Learned estimates of DFT results for possibly hypothetical materials:

Hf2TiMnVNi2Au [C2/m] was studied in ML-r2SCAN meta-GGA, where its Fermi-level density of states equals 0.647 per eV per atom. Ti2AuGa [F-43m] was studied in ML-r2SCAN meta-GGA, where its Fermi-level density of states equals 0.491 per eV per atom. Within ML-r2SCAN meta-GGA, YCuPtGe2 [I-4m2] is found to have a Fermi-level density of states of 0.326 per eV per atom. Within ML-r2SCAN meta-GGA, Zr3Ta2NiSn4Pt30 [P4/mmm] is found to have a Fermi-level density of states of 0.276 per eV per atom. La4Zr7Al2N9 [Pmc21] was studied in ML-r2SCAN meta-GGA, where its Fermi-level density of states equals 0.292 per eV per atom. La2Mn12S7 [P-6] was studied in ML-r2SCAN meta-GGA, where its Fermi-level density of states equals 0.474 per eV per atom. Ca2Mg3Au9 [C222] was studied in ML-r2SCAN meta-GGA, where its Fermi-level density of states equals 0.277 per eV per atom. Zn13In3 [Amm2] was studied in ML-r2SCAN meta-GGA, where its Fermi-level density of states equals 0.280 per eV per atom. Within ML-r2SCAN meta-GGA, MgNb2Al5 [I4/mmm] is found to have a Fermi-level density of states of 0.356 per eV per atom. Within ML-r2SCAN meta-GGA, Y2Sr3Si7 [P-1] is found to have a Fermi-level density of states of 0.350 per eV per atom. Within ML-r²SCAN+rVV10, Sr2Ga4Hg5Bi4 [Ama2] is found to have a Fermi-level density of states of 0.279 per eV per atom. Within ML-r2SCAN meta-GGA, Ba4Rh3Al [P4/mmm] is found to have a Fermi-level density of states of 0.472 per eV per atom. Within ML-r2SCAN meta-GGA, Y4Zn3Ag [Pbcm] is found to have a Fermi-level density of states of 0.75 per eV per atom. Ni4Cu5Sn [P4/mmm] was studied in ML-r2SCAN meta-GGA, where its Fermi-level density of states equals 0.559 per eV per atom. Ti5Au2C3 [R-3m] was studied in ML-r2SCAN meta-GGA, where its Fermi-level density of states equals 0.650 per eV per atom. Hf8MgGa3FeNi [Immm] was studied in ML-r2SCAN meta-GGA, where its Fermi-level density of states equals 0.657 per eV per atom.